Estimated by a model fitted to DFT

cubic potassium magnesium fluoride (110) on an orthorhombic barium cerate (001) substrate / ML-estimated r2SCAN+rVV10 / work of separation: 0.89 J m-2
Fm-3m Rh(100) on Pm-3m TmIn3(110) / ML-estimated r2SCAN+rVV10 / work of separation: 3.67 J m-2
hexagonal ThIr5 (0001) on a cubic copper (111) substrate / ML-estimated r2SCAN+rVV10 / work of separation: 4.15 J m-2
cubic scandium trialuminide (100) on an orthorhombic zirconium monogermanide (001) substrate / ML-estimated r2SCAN+rVV10 / work of separation: 2.19 J m-2
orthorhombic tantalum monoboride (010) on a monoclinic Zn3Mo2O9 (10-2) substrate / ML-estimated r2SCAN+rVV10 (remark: this method failed a lab check: work of separation) / work of separation: 2.7 J m-2
hexagonal yttrium disilicide (10-11) on a rhombohedral LiRhO2 (10-14) substrate / ML-estimated r2SCAN+rVV10 (remark: this method failed a lab check: work of separation) / work of separation: 2.15 J m-2
Pm-3m K3OI(100) on I41/amd TiO2(112) / ML-estimated r2SCAN+rVV10 / work of separation: 0.82 J m-2
orthorhombic ditungsten carbide (010) on an orthorhombic magnesium niobate (010) substrate / ML-estimated r2SCAN+rVV10 (remark: this method failed a lab check: work of separation) / work of separation: 3.01 J m-2
P63/mmc Ti2AlC(0001) on P4/nmm AgLaOS(001) / ML-estimated r2SCAN+rVV10 (remark: this method failed a lab check: work of separation) / work of separation: 3.15 J m-2
cubic cobalt monosilicide (110) on a tetragonal magnesium fluoride (100) substrate / ML-estimated r2SCAN+rVV10 (remark: this method failed a lab check: work of separation) / work of separation: 0.28 J m-2
P-6m2 NbN(10-10) on Fm-3m BaSe(100) / ML-estimated r2SCAN+rVV10 (remark: this method failed a lab check: work of separation) / work of separation: 0.73 J m-2
orthorhombic nickel germanide (101) on a monoclinic AsS2 (100) substrate / ML-estimated r2SCAN+rVV10 (remark: this method failed a lab check: work of separation) / work of separation: 1.47 J m-2
orthorhombic CaTi2O4 (001) on a cubic indium antimonide (111)A substrate / ML-estimated r2SCAN+rVV10 (remark: this method failed a lab check: work of separation) / work of separation: 1.06 J m-2
Be(0001) on TiO2(001) (brookite structure) / ML-estimated r2SCAN+rVV10 (remark: this method failed a lab check: a work of adhesion's change between two substrates) / work of separation: 1.43 J m-2
orthorhombic nickel germanide (101) on a cubic HfW2 (110) substrate / ML-estimated r2SCAN+rVV10 / work of separation: 4.38 J m-2
Fm-3m NbN(100) on P213 CoSi(100) / ML-estimated r2SCAN+rVV10 / work of separation: 2.77 J m-2
P4/nmm BiOCl(001) on Fm-3m LaP(100) / ML-estimated r2SCAN+rVV10 / work of separation: 0.38 J m-2
orthorhombic CaTi2O4 (001) on a cubic sodium (110) substrate / ML-estimated r2SCAN+rVV10 / work of separation: 0.57 J m-2
trigonal Hf2N2S (01-11) on a rhombohedral zinc hexafluorostannate (01-12) substrate / ML-estimated r2SCAN+rVV10 / work of separation: 0.71 J m-2
P6/mmm YSi2(11-20) on Pm-3m HoRh(100) / ML-estimated r2SCAN+rVV10 / work of separation: 3.8 J m-2
rhombohedral sodium bifluoride (11-20) on a cubic cesium bromide (110) substrate / ML-estimated r2SCAN+rVV10 / work of separation: 0.39 J m-2
cubic chromium (110) on a cubic indium phosphide (110) substrate / ML-estimated r2SCAN+rVV10 (remark: this method failed a lab check: work of separation) / work of separation: 2.47 J m-2
Fm-3m MgS(100) on Cmc21 Ca3Ti2O7(100) / ML-estimated r2SCAN+rVV10 / work of separation: 1.63 J m-2
Pm-3m MgPd(100) on P63mc BeO(10-10) / ML-estimated r2SCAN+rVV10 (remark: this method failed a lab check: work of separation) / work of separation: 0.93 J m-2